Estimates for ideal, clean interfaces

fcc Co(111) deposited on CaF₂(111) by ML-predicted r2SCAN+rVV10 (remark: this method failed a lab check: work of separation) → work of separation W_sep 0.51 J/m^2
Ti₃B₄(001) deposited on VP(10-10) by ML-predicted r2SCAN+rVV10 → work of separation W_sep 3.05 J/m^2
Cmce CoGe2(201) on Fd-3m Si(110) by ML-predicted r2SCAN+rVV10 (remark: this method failed a lab check: work of separation) → work of separation W_sep 2.23 J/m^2
Cr(110) deposited on β-W(111) by ML-predicted r2SCAN+rVV10 → work of separation W_sep 4.7 J/m^2
tetragonal GeO₂(100) deposited on BiF₃(100) by ML-predicted r2SCAN+rVV10 → work of separation W_sep 0.87 J/m^2
TaO₂(110) deposited on Bi₂O₂Te(112) by ML-predicted r2SCAN+rVV10 (remark: this method failed a lab check: work of separation) → work of separation W_sep 1.09 J/m^2
FeCo(110) deposited on RhSi(110) by ML-predicted r2SCAN+rVV10 → work of separation W_sep 3.76 J/m^2
Pd(111)/V-terminated V₂AlC(0001) (211 MAX type) by ML-predicted r2SCAN+rVV10 (remark: this method has passed no lab check, and failed one on pairs that react) → work of separation W_sep 5.37 J/m^2
MnSb(10-10) deposited on AgAlO₂(10-10) by ML-predicted r2SCAN+rVV10 (remark: this method failed a lab check: work of separation) → work of separation W_sep 0.7 J/m^2
NbGa₃(001) deposited on CdP₂(100) by ML-predicted r2SCAN+rVV10 (remark: this method failed a lab check: work of separation) → work of separation W_sep 1.43 J/m^2
Pd₂Si(11-21) deposited on HgIn(11-20) by ML-predicted r2SCAN+rVV10 → work of separation W_sep 1.77 J/m^2
P63/mmc Mg(10-10) on I-42m Cu2CdSnTe4(101) by ML-predicted r2SCAN+rVV10 (remark: this method failed a lab check: work of separation) → work of separation W_sep 1.17 J/m^2
LaPd₃(111) deposited on V₃Sn(100) by ML-predicted r2SCAN+rVV10 → work of separation W_sep 2.94 J/m^2
Co₂AlSi₂(0001) deposited on LaMg₂(111) by ML-predicted r2SCAN+rVV10 → work of separation W_sep 3.02 J/m^2
HfMo₂(111) deposited on NiS(11-20) by ML-predicted r2SCAN+rVV10 → work of separation W_sep 4.11 J/m^2
TaAs(001) deposited on Hf₃Te₂(001) by ML-predicted r2SCAN+rVV10 → work of separation W_sep 1.45 J/m^2
P-6m2 MoP(10-11) on I4/mmm SrGa4(101) by ML-predicted r2SCAN+rVV10 → work of separation W_sep 2.82 J/m^2
F-43m BeSe(110) on Ibam Ba2ZnSb2(110) by ML-predicted r2SCAN+rVV10 → work of separation W_sep 0.42 J/m^2
Ta₅N₆(10-10) deposited on YRh₂(100) by ML-predicted r2SCAN+rVV10 → work of separation W_sep 3.98 J/m^2
Ta₂C(01-11) deposited on Fe₃Al₂Si₄(001) by ML-predicted r2SCAN+rVV10 → work of separation W_sep 4.06 J/m^2
I41md TaAs(001) on I-4 ZnGa2Se4(100) by ML-predicted r2SCAN+rVV10 (remark: this method failed a lab check: work of separation) → work of separation W_sep 1.23 J/m^2
P6/mmm SrPd5(10-10) on P63mc ZnS(10-10) [4H polytype] by ML-predicted r2SCAN+rVV10 (remark: this method failed a lab check: work of separation) → work of separation W_sep 1.49 J/m^2
Pmmn Ag3Sn(100) on P63/mcm Sc5Si3(10-10) by ML-predicted r2SCAN+rVV10 → work of separation W_sep 2.39 J/m^2
TaSi₂(10-10) deposited on ZrTe(11-20) by ML-predicted r2SCAN+rVV10 → work of separation W_sep 2.39 J/m^2